Machine-learning estimates, not calculations

Within estimated HSE06, I on O's site next to interstitial C in monoclinic HfO2 [P21/c] is found to have an E_b (energy cost of separating the pair) for (I_O-C_i)^+ formed from I_O^+ + C_i^0 of 0.73 eV.

Within surrogate HSE06, an oxygen–chromium defect pair (O_Ge–Cr_i) in zinc-blende Si0.5Ge0.5 (an ordered alloy) is found to have an E_b (energy cost of separating the pair) for (O_Ge-Cr_i)^+ formed from O_Ge^0 + Cr_i^+ of 1.46 eV.

Within estimated HSE06, a calcium–vacancy defect pair (CaB–VB) in BN (boron nitride) [F-43m, no. 216] (remark: shallow levels aren't counted) is found to have a double acceptor level (2−/−) below E_c of 2.86 eV.

A chlorine–magnesium defect pair (ClSi–MgSi) in 4H-carborundum was studied in estimated HSE06, where its E_b (energy cost of separating the pair) for (Cl_Si-Mg_Si)^2+ formed from Cl_Si^3+ + Mg_Si^- equals 1.84 eV.

C on O's site next to Ge on Y's site in cubic Y2O3 [Ia-3] was studied in ML-predicted HSE06 (remark: shallow levels aren't counted), where its donor level (0/+) above E_v equals 3.52 eV.

A titanium–chromium defect pair (Ti_Si–Cr_i) in diamond cubic elemental silicon [Fd-3m, no. 227] was studied in ML-HSE06, where its E_b (energy cost of separating the pair) for (Ti_Si-Cr_i)^+ formed from Ti_Si^0 + Cr_i^+ equals 0.34 eV.

Ca on Al's site next to Mg on Al's site in theta-Al2O3 [C2/m] was studied in estimated HSE06, where its E_b (energy cost of separating the pair) for (Ca_Al-Mg_Al)^- formed from Ca_Al^0 + Mg_Al^- equals 0.31 eV.

Within ML-HSE06, a sulfur–sodium defect pair (S_Ge–Na_i) in diamond-cubic germanium [Fd-3m, no. 227] is found to have an E_b (energy cost of separating the pair) for Fermi level in the middle of the gap of 0.55 eV.

Within estimated HSE06, the sulfur–vacancy pair moving on the oxygen sublattice in bixbyite scandium sesquioxide (charge state +2) is found to have a migration barrier of 1.95 eV.

Interstitial hafnium diffusion in β-gallium sesquioxide (charge state +2) was studied in ML-HSE06, where its migration barrier equals 2.11 eV.

Within ML-HSE06, a scandium–chromium defect pair (Sc_Ga–Cr_i) in wurtzite gallium mononitride [P6_3mc, no. 186] is found to have an E_b (energy cost of separating the pair) for (Sc_Ga-Cr_i)^2+ formed from Sc_Ga^0 + Cr_i^2+ of 0.36 eV.

A lithium–nitrogen defect pair (LiSr–NO) in tetragonal strontium titanium trioxide was studied in surrogate HSE06 (remark: shallow levels aren't counted), where its transition level (2−/+) above E_v equals 1.8 eV.

Within ML-predicted HSE06, As on Ga's site next to Y on Ga's site in zinc-blende GaAs [F-43m] is found to have an E_b (energy cost of separating the pair) for neutral defects of 0.2 eV.

Within ML-estimated HSE06, a beryllium–aluminum defect pair (Be_Al–Al_i) in wurtzite aluminium nitride [P6_3mc, no. 186] is found to have an E_b (energy cost of separating the pair) for Fermi level at the conduction band minimum of 0.99 eV.

Within estimated HSE06, a bromine–vacancy defect pair (BrO–VSi) in quartz (silicon(IV) oxide) [P3_221, no. 154] is found to have an E_b (energy cost of separating the pair) for (Br_O-V_Si)^3- formed from Br_O^+ + V_Si^4- of 5.79 eV.

Within ML-estimated HSE06, a chlorine–lithium defect pair (Cl_O–Li_i) in anatase (titanium(IV) oxide) (remark: shallow levels aren't counted) is found to have a transition level (4+/8+) below E_c of 2.94 eV.